ML-r2SCAN+rVV10 with HSE06 band edges gives an Ag(001) coating on NaTaO3(120) an electron Schottky barrier of 0.04 eV.

ML-r2SCAN+rVV10 predicts that a (010)-oriented surface of W17Mo3S38 (tungsten molybdenum sulfide) (Imm2, no. 44) has an ionization energy of 5.30 eV.

ML-r2SCAN+rVV10 predicts that a (102)-oriented surface of LaPd2VO6 (lanthanum palladium vanadium oxide) (P4_2/mcm, no. 132) has a work function Φ of 5.20 eV.

ML-DFT (r2SCAN) predicts that TaNiRuCu intermetallic (Pmmm, no. 47) has a ħω_p of 3.06 eV.

ML-r2SCAN+rVV10 gives Rh and Sb on each other's sites in LaRhSb2 (P4/nmm) (charge: 0) a formation energy of a close antisite pair of 2.72 eV.

ML-r2SCAN+rVV10 with HSE06 band edges predicts that a Bi(0001) coating on LaScO3(010) has an electron Schottky barrier of 2.87 eV.

ML-r2SCAN with hybrid band edges predicts that amorphous Tb2O3 on 4H-SiC (remark: a learned potential made the glass; this method failed a lab check; 4f levels left out) has a CBO (barrier for electrons) of -0.34 eV.

ML-r2SCAN+rVV10 predicts that PuCa2Al2 intermetallic (R-3, no. 148) has a predicted bandgap of 0.00 eV.

ML-DFT (r2SCAN) predicts that Fe/V site exchange in Y2V3Fe intermetallic (R-3m, no. 166) (charge: 0) has a formation energy of a close antisite pair of 0.06 eV.

ML-r2SCAN+rVV10 with HSE06 band edges gives CaCu5-type ThIr5(0001) on orthorhombic SnS(100) (remark: this method failed a lab check) an electron Schottky barrier of 0.38 eV.

ML-DFT (r2SCAN) predicts that crystalline NbW on amorphous ZrO2 (remark: a learned potential made the glass; this method failed a lab check) has an EWF of 3.79 eV.

ML-DFT (r2SCAN) gives ZnCuPd10Pb4 intermetallic (P4/mmm, no. 123) an elastic shear modulus of 35.5 GPa.